Crystal, Symmetry, System, Functional, Remark, Result
MnSn2O6, P42/mnm, at 300 K, ML-r²SCAN+U, -, monoisotopic lattice thermal conductivity 31.0 W m⁻¹ K⁻¹
orthorhombic ZWP, -, substitutional Co on the Zr site (CoZr), ML-r²SCAN with HSE06 band edges, further charges may be stable, transition level ε(+/0) measured from the VBM 0.83 eV
mercury zinc telluride (HgZn2Te3), #9, "Hg–Zn exchange defect, charge: 0", ML-r²SCAN+rVV10, -, defect formation energy E_form of a closely spaced antisite pair 0.03 eV
Ca3Pd4, Cmmm, (201) surface, ML-r²SCAN+rVV10, -, E_vac − E_F 3.14 eV